ML estimates (not first-principles results).

Calculations on cubic EuLiCs<sub>2</sub>H<sub>6</sub> in Fm-3m, No. 225 with ML-r2SCAN+rVV10 yield a spacing between the uppermost valence band and the next one of like spin of 0.036 eV.
With ML-r2SCAN meta-GGA, we obtain for tetragonal CrCs<sub>2</sub>F<sub>6</sub> in I4/mmm, No. 139 a spacing between the uppermost valence band and the next one of like spin of 0.003 eV.
Calculations on TlCuCoSe2 in I-4m2 with ML-r2SCAN meta-GGA yield a spacing between the uppermost valence band and the next one of like spin of 0.131 eV.
Calculations on tetragonal VRb<sub>3</sub>OF<sub>5</sub> in I4mm, No. 107 with ML-r2SCAN+U yield a spacing between the uppermost valence band and the next one of like spin of 2.225 eV.
With ML-r2SCAN+U+rVV10, we obtain for TlMnAsCl6 in P21 a spacing between the uppermost valence band and the next one of like spin of 0.022 eV.
With ML-r2SCAN+rVV10, we obtain for monoclinic Cu<sub>2</sub>O<sub>3</sub>H<sub>3</sub>Br in P2<sub>1</sub>/c, No. 14 a spacing between the uppermost valence band and the next one of like spin of 0.009 eV.
With ML-r2SCAN+U, we obtain for rhombohedral In<sub>2</sub>CeTlCl<sub>6</sub> in R3, No. 146 a spacing between the uppermost valence band and the next one of like spin of 0.795 eV.
Calculations on Sr14Cr7Po7WO45 in P21/c with ML-r2SCAN+U yield a spacing between the uppermost valence band and the next one of like spin of 0.004 eV.
Calculations on MgCoP4O12 in C2/c with ML-r2SCAN+U yield a spacing between the uppermost valence band and the next one of like spin of 0.004 eV.
Calculations on orthorhombic HgCuNa<sub>2</sub>F<sub>8</sub> in Fmmm, No. 69 with ML-r2SCAN meta-GGA yield a spacing between the uppermost valence band and the next one of like spin of 0.327 eV.
Calculations on orthorhombic Sn<sub>3</sub>CuMn<sub>4</sub>Br<sub>4</sub>Cl<sub>12</sub> in Ima2, No. 46 with ML-r2SCAN+U+rVV10 yield a spacing between the uppermost valence band and the next one of like spin of 0.018 eV.
With ML-r2SCAN+rVV10, we obtain for triclinic UCs<sub>2</sub>Sb<sub>2</sub>Se<sub>6</sub> in P-1, No. 2 a spacing between the uppermost valence band and the next one of like spin of 0.098 eV.
Calculations on Ba2AgCdV2F14 in C2/c with ML-r2SCAN+U yield a spacing between the uppermost valence band and the next one of like spin of 0.000 eV.
Calculations on SrNiRuO6 in C2 with ML-r2SCAN+U yield a spacing between the uppermost valence band and the next one of like spin of 0.148 eV.
With ML-r2SCAN meta-GGA, we obtain for K2IrSe3O12 in C2/m a spacing between the uppermost valence band and the next one of like spin of 0.201 eV.
Calculations on triclinic Mn<sub>3</sub>Zn<sub>2</sub>ScO<sub>8</sub> in P1, No. 1 with ML-r2SCAN+U yield a spacing between the uppermost valence band and the next one of like spin of 0.312 eV.
Calculations on monoclinic PdMnF<sub>4</sub> in P2<sub>1</sub>/c, No. 14 with ML-r2SCAN meta-GGA yield a spacing between the uppermost valence band and the next one of like spin of 0.076 eV.
Calculations on monoclinic CrNbP<sub>2</sub>O<sub>5</sub>S<sub>2</sub> in C2, No. 5 with ML-r2SCAN meta-GGA yield a spacing between the uppermost valence band and the next one of like spin of 0.261 eV.
With ML-r2SCAN meta-GGA, we obtain for Ba2SrCr6Fe6O21 in R32 a spacing between the uppermost valence band and the next one of like spin of 0.008 eV.
Calculations on monoclinic TiCu<sub>2</sub>F<sub>8</sub> in C2/m, No. 12 with ML-r2SCAN+U yield a spacing between the uppermost valence band and the next one of like spin of 0.025 eV.
With ML-r2SCAN+rVV10, we obtain for NpNBr in P4/nmm a spacing between the uppermost valence band and the next one of like spin of 0.006 eV.
With ML-r2SCAN meta-GGA, we obtain for triclinic EuPN<sub>2</sub> in P1, No. 1 a spacing between the uppermost valence band and the next one of like spin of 0.083 eV.
With ML-r2SCAN+U, we obtain for Ba2GaUO6 in I4/m a spacing between the uppermost valence band and the next one of like spin of 1.079 eV.
With ML-r2SCAN+U, we obtain for triclinic Mn<sub>3</sub>Co<sub>2</sub>MgO<sub>8</sub> in P1, No. 1 a spacing between the uppermost valence band and the next one of like spin of 0.250 eV.
With ML-r2SCAN+U, we obtain for triclinic CeAs<sub>5</sub>O<sub>14</sub> in P1, No. 1 a spacing between the uppermost valence band and the next one of like spin of 1.415 eV.
With ML-r2SCAN+U, we obtain for triclinic Cr<sub>8</sub>O<sub>21</sub> in P-1, No. 2 a spacing between the uppermost valence band and the next one of like spin of 0.008 eV.
With ML-r2SCAN meta-GGA, we obtain for cubic Pu<sub>3</sub>CeSr<sub>4</sub>O<sub>12</sub> in Im-3m, No. 229 a spacing between the uppermost valence band and the next one of like spin of 0.025 eV.
With ML-r2SCAN+U+rVV10, we obtain for monoclinic VGaCs<sub>2</sub>Br<sub>6</sub> in C2/m, No. 12 a spacing between the uppermost valence band and the next one of like spin of 0.225 eV.
Calculations on triclinic C<sub>2</sub>H<sub>6</sub>SrO<sub>10</sub>P<sub>2</sub>V<sub>2</sub> in P-1, No. 2 with ML-r2SCAN+U+rVV10 yield a spacing between the uppermost valence band and the next one of like spin of 0.016 eV.
Calculations on rhombohedral Ni<sub>8</sub>Zn<sub>7</sub>MgO<sub>16</sub> in R-3m, No. 166 with ML-r2SCAN+U yield a spacing between the uppermost valence band and the next one of like spin of 0.002 eV.
Calculations on monoclinic CoNiF<sub>5</sub> in C2/c, No. 15 with ML-r2SCAN+U yield a spacing between the uppermost valence band and the next one of like spin of 0.052 eV.
Calculations on CuRuO(NbO4) in P-1 with ML-r2SCAN meta-GGA yield a spacing between the uppermost valence band and the next one of like spin of 0.049 eV.